Rough figures, taken from calculations and perturbed at random.

Approximate r²SCAN puts the substitutional impurity energy in the first atomic plane of germanium, referenced to the principal interfacial site for Be substituting for Ge or Si at the interface between Si0.5Ge0.5 and the Ge(001) substrate (1.55×10¹⁴/cm²) (remark: the alloy is an ordered stand-in) at about 0.2 eV.
In the approximate HSE06 description of substitutional N on the Sb site at the InAs/GaSb(001) interface (1.33×10¹⁴/cm²), the impurity energy on the Sb sublattice in the first atomic plane of GaSb, referenced to the principal interfacial site is about -0.01 eV.
In the approximate r²SCAN description of substitutional P on the N site at the Al0.25Ga0.75N/GaN(0001) interface (2.85×10¹⁴/cm²), the relative energy for N-site substitution in the fourth GaN atomic layer (main interface site = 0) is -0.02 eV.
Applied to substitutional N on the As or P site at the In0.5Ga0.5P/GaAs(001) heterointerface (1.56×10¹⁴/cm²), approximate r²SCAN gives the site energy when replacing phosphorus in the second atomic layer of In0.5Ga0.5P, with the main interface site taken as zero as 0.0 eV.
With the approximate r²SCAN functional, the relative energy (Ge site in the 2nd Ge atomic layer vs. main interface site) for substitutional Sn on Ge or Si sites at the Ge/Si0.25Ge0.75(001) interface (1.59×10¹⁴/cm²) (remark: the alloy is an ordered stand-in) works out to about 0.0 eV.
With approximate HSE06, the E(Ge site, 3rd atomic layer of Ge) − E(main interface site) for Zn substituting for Ge or Si at the interface between Si0.5Ge0.5 and the Ge(001) substrate (1.55×10¹⁴/cm²) (remark: the alloy is an ordered stand-in) is about -0.02 eV.
Here the E_rel (N site, AlN interior, main interface site = 0) for substitutional C on the N site at the AlN/GaN(0001) interface (2.85×10¹⁴/cm²) is given by approximate r²SCAN as about 1.18 eV.
Note that the approximate r²SCAN relative energy (Si site in the 2nd Si atomic layer vs. main interface site) for the Si-on-Si0.75Ge0.25(001) heterojunction with Bi incorporated on an interfacial Ge or Si lattice site (1.66×10¹⁴/cm²) (remark: the alloy is an ordered stand-in) is 0.0 eV.
Next is substitutional Zn on the Ga or In site at the In0.25Ga0.75As/GaAs(001) heterointerface (1.56×10¹⁴/cm²), where approximate r²SCAN puts the relative energy (substituting for Ga in atomic layer 3 of GaAs, vs. main interface site) at 0.12 eV.
According to approximate r²SCAN, the site energy when replacing germanium in the second atomic layer of Si0.75Ge0.25, with the main interface site taken as zero for zinc occupying Ge or Si lattice sites at the interface of Si0.75Ge0.25 on (110)-oriented silicon (1.19×10¹⁴/cm²) (remark: the alloy is an ordered stand-in) equals about 0.09 eV.
At the approximate r²SCAN level, the substitutional impurity energy in the seventh atomic plane of silicon, referenced to the principal interface site for thallium occupying the silicon site at the interface of GaP grown on (001)-oriented silicon (1.69×10¹⁴/cm²) is about 0.6 eV.
Checked the approximate r²SCAN impurity energy on the Ga sublattice in the first atomic plane of In0.5Ga0.5P, referenced to the principal interfacial site for substitutional Sn on the Ga or In site at the In0.5Ga0.5P/GaAs(001) heterointerface (1.56×10¹⁴/cm²) and got about 0.1 eV.
For substitutional Bi on the As or P site at the In0.5Ga0.5As/InP(001) heterointerface (1.43×10¹⁴/cm²), approximate HSE06 gives the E_rel (P site, InP interior, main interface site = 0) as about 0.10 eV.
What does approximate HSE06 give for the E_rel (P site, In0.5Ga0.5P interior, main interface site = 0) of substitutional Te on the As or P site at the In0.5Ga0.5P/GaAs(001) heterointerface (1.56×10¹⁴/cm²)? -0.02 eV.
Next is F_i at the Al0.5Ga0.5As/GaAs(001) heterointerface (1.56×10¹⁴/cm²), where approximate HSE06 puts the energy of an interstitial in bulk GaAs relative to the main interface site at about 0.84 eV.
The entry for As in place of Ge or Si at the interface of Si0.5Ge0.5 on Si(110) (1.19×10¹⁴ per cm²) (remark: the alloy is an ordered stand-in) records the approximate HSE06 energy with respect to the main interfacial site when replacing Si in the silicon interior as -0.04 eV.
[approximate HSE06] The energy with respect to the main interfacial site when replacing Si in the silicon interior for boron occupying the silicon site at the interface of GaP grown on (001)-oriented silicon (1.69×10¹⁴/cm²) is 0.28 eV.
Evaluating the E_rel (In site, In0.5Al0.5P interior, main interface site = 0) for substitutional Si on the Al, Ga or In site at the In0.5Al0.5P/In0.5Ga0.5P(001) heterointerface (1.55×10¹⁴/cm²) with approximate r²SCAN gives 0.2 eV.
